Estimated by a model fitted to DFT

## AlTi$_{4}$N$_{3}$ (0001) with a TaSi$_{2}$ (10$\bar{1}$0) overlayer
ML-predicted r2SCAN+rVV10 results
work of separation (WoS): 4.31 J m-2

## Pnnm CrB4(101) on Pm-3m TmTl(110)
ML-predicted r2SCAN+rVV10 results
work of separation (WoS): 2.81 J m-2

## K$_{2}$MgH$_{4}$ (001) with a NaInS$_{2}$ (10$\bar{1}$4) overlayer
ML-predicted r2SCAN+rVV10 results
work of separation (WoS): 0.55 J m-2

## Fm-3m La(111) on Pm-3m YZn(111)
ML-predicted r2SCAN+rVV10 results
work of separation (WoS): 2.05 J m-2

## BaI$_{2}$ (100) with a TiSi$_{2}$ (010) [Cmcm] overlayer
ML-predicted r2SCAN+rVV10 results
remark: this method failed a lab check: work of separation
work of separation (WoS): 0.63 J m-2

## Os (0001)/LaOCl (001) (matlockite structure)
ML-predicted r2SCAN+rVV10 results
remark: this method failed a lab check: a work of adhesion's change between two substrates
interfacial cleavage energy: 0.67 J m-2

## Fm-3m LuS(100) on I41/amd Mo2N(001)
ML-predicted r2SCAN+rVV10 results
work of separation (WoS): 1.93 J m-2

## Pd$_{2}$B (010) with a ZrTe$_{2}$ (0001) overlayer
ML-predicted r2SCAN+rVV10 results
work of separation (WoS): 1.06 J m-2